Estimates from a network trained on simulations for real and hypothetical materials (not calculations)

tetragonal Au<sub>3</sub>AgSc<sub>4</sub> (space group P-4m2) by ML-r2SCAN meta-GGA -> plasma frequency 4.45 eV
orthorhombic MgMo<sub>3</sub>V<sub>4</sub> (space group Pmmm) by ML-r2SCAN meta-GGA -> plasma frequency 3.90 eV
monoclinic Ga<sub>3</sub>CrZr<sub>3</sub>Mg<sub>3</sub> (space group P2/m) by ML-r2SCAN meta-GGA -> plasma frequency 2.36 eV
rhombohedral Ta<sub>3</sub>GePd<sub>18</sub>Au<sub>2</sub> (space group R-3m) by ML-r2SCAN meta-GGA -> plasma frequency 2.83 eV